At the ML-r²SCAN level, trigonal Tl2NaAl3Si3O12 in P3 shows an ion-clamped dielectric constant (r²SCAN) of 2.82.
At the ML-HSE06, on the structure from r2SCAN level, monoclinic K3NaAl3GaS8 in Cc shows a high-frequency dielectric constant (HSE06) of 3.53.
According to ML-HSE06, Cs2TiMo3O12 in C2 has a high-frequency dielectric constant ε∞ of 3.03.
According to ML-HSE06, orthorhombic CuCoPtO4 in Fmmm has a high-frequency dielectric constant ε∞ of 7.45.
According to ML-r2SCAN and r2SCAN+rVV10, rhombohedral CdAlAsS in R3m has a high-frequency dielectric constant ε∞ of 6.91.
At the ML-r²SCAN level, orthorhombic Na2AuTe in Cmcm shows an ion-clamped dielectric constant (r²SCAN) of 9.8.
At the ML-HSE06 level, Li7Ge3F3 in Cmce shows a high-frequency dielectric constant ε∞ of 8.00.
According to ML-r2SCAN+U and HSE06, triclinic Rb3VRe3S3O11 in P-1 has a high-frequency dielectric constant ε∞ of 3.04.